# Estimates from a network trained on simulations for known or invented materials

According to ML-r2SCAN with HSE06 band edges, the Pt2Ge/4H-SiC(000-1) interface (remark: this method failed a lab check) has an electron barrier height of 1.03 eV.

According to ML-r2SCAN meta-GGA, monoclinic Al2 Ca1 P4 Sr2 (space group C2/m, #12) (remark: without LO-TO splitting) has a highest phonon wavenumber at q = 0 (without LO–TO splitting) of 446 cm-1.

According to ML-r2SCAN meta-GGA, hexagonal Al1 Ga2 Hf6 (space group P-62m, #189) has an estimated bandgap of 0.00 eV.

According to ML-B3LYP, orthorhombic Cu8SiSe6 has a ΔHf of -0.28 eV atom⁻¹.

At the ML-r2SCAN meta-GGA level, the (112) face of tetragonal C1 Li2 O5 Ti1 (space group P4/nmm, #129) (from the bulk band edges) shows an IP of 6.74 eV.

At the ML-r2SCAN meta-GGA level, hexagonal Ag1 Lu1 Sn1 (space group P63mc, #186) shows a bulk modulus of 82 GPa.

At the ML-r2SCAN+rVV10 level, LuPd(111) [Pm-3m]/MgCN2(11-20) [R-3m] (remark: this method failed a lab check) shows an interfacial work of separation of 1.17 J m⁻².

According to ML-DFT (PBEsol), PdMgO2 (space group P63/mmc) has an electron-phonon resistivity at 300 K of 13.5 uOhm cm.

At the ML-r2SCAN, quasi-harmonic to first order level, triclinic Si7 Sn1 Ti8 (space group P-1, #2) shows an αV/3 at 300 K (r2SCAN) of 8.7 ×10⁻⁶ K⁻¹.

At the ML-r2SCAN+rVV10 level, the Sb2S homobilayer (remark: this method failed a lab check) shows a work of adhesion of 0.377 J m⁻².

According to ML-r2SCAN meta-GGA, the (111) surface of CePt3 (space group Pm-3m) has a surface energy of 1.34 J m⁻².

At the ML-r2SCAN+U level, Sr2CoTaO6 (space group C2/m) shows a ΔHf of -2.89 eV atom⁻¹.

According to ML-r2SCAN meta-GGA, rhombohedral Al4 Cu5 Ni2 Zn1 (space group R3m, #160) has an estimated bandgap of 0.00 eV.

At the ML-r2SCAN+rVV10 with HSE06 band edges level, ZnSe(100) [F-43m] with an AcOCl(001) [P4/nmm] overlayer shows a barrier height for holes going from AcOCl to ZnSe of -2.14 eV.

According to ML-r2SCAN+rVV10, IrGe4(0001) [P3121]/V(110) [Im-3m] (remark: this method failed a lab check) has an interfacial work of separation of 3.96 J m⁻².

According to ML-r2SCAN with HSE06 band edges, Cl on O's site in ZnC2O4 (space group P21/c) (remark: further charges may be stable) has a (1+/0) charge transition level above the VBM of 3.20 eV.

According to ML-r2SCAN meta-GGA, a Pb3Y/a-HfO2 gate stack (remark: a learned potential made the glass) has a W_sep (unrelaxed) of 1.46 J m⁻².

According to ML-r2SCAN meta-GGA, an isolated Zr impurity in hexagonal Bi (space group P63/mmc, #194) has an E_sol relative to the pure solute element of 0.53 eV.

According to ML-r2SCAN+rVV10, glassy Sb26As7Te58Se9 (remark: a learned potential made the glass) has a density ρ of 5.72 g/cm^3.

At the ML-r2SCAN+rVV10 with HSE06 band edges level, I41/a HfGeO4(112) on I-42d SiO2(100) shows a barrier height for holes going from HfGeO4 to SiO2 of 0.57 eV.

According to ML-HSE06 hybrid DFT, hexagonal Pd1 Se2 (space group P63/m, #176) has an estimated bandgap of 0.23 eV.

At the ML-r2SCAN meta-GGA level, orthorhombic Au1 Ga2 Nb3 (space group Cmmm, #65) shows a ΔHf of -0.31 eV atom⁻¹.

At the ML-r2SCAN+rVV10 level, glassy 46.9B2O3-43.8SiO2-9.4Y2O3 (mol%) (remark: a learned potential made the glass) shows a ΔEf of -2.82 eV atom⁻¹.

According to ML-r2SCAN with hybrid band edges, a-ScLaO3/InAs (remark: a learned potential made the glass; this method failed a lab check) has an electron injection barrier of 3.38 eV.

According to ML-r2SCAN meta-GGA, glassy Si0.7Ta0.25B0.05O1.278N0.548 (remark: a learned potential made the glass) has an εs of 7.8.

According to ML-r2SCAN meta-GGA, the neutral selenium vacancy in monoclinic Mn1 Se4 Ta2 (space group C2/m, #12) (selenium-rich environment) has an E_f of 3.44 eV.

At the ML-r2SCAN with HSE06 band edges level, the Zr/AlGaN2(0001) interface (remark: this method failed a lab check) shows an electron barrier height of 1.39 eV.

According to ML-r2SCAN meta-GGA, orthorhombic Si1 Ti1 (space group Cmcm, #63) has an electron-phonon resistivity at 300 K of 17.9 uOhm cm.

At the ML-r2SCAN meta-GGA level, the (210) face of orthorhombic Ga1 Pd2 (space group Pnma, #62) shows a *CO adsorption energy ΔE from r2SCAN of -1.44 eV.

At the ML-r2SCAN meta-GGA level, orthorhombic Ta2 W3 (space group Immm, #71) shows a bulk modulus of 269 GPa.

According to ML-HSE06, on the structure from r2SCAN, hexagonal Ba1 Ga2 O5 (space group P63mc, #186) has a HSE06 electronic dielectric constant of 3.31.

At the ML-r2SCAN+rVV10 level, amorphous Ge16Sb15As23Se46 (remark: a learned potential made the glass) shows a Young's modulus of 21.0 GPa.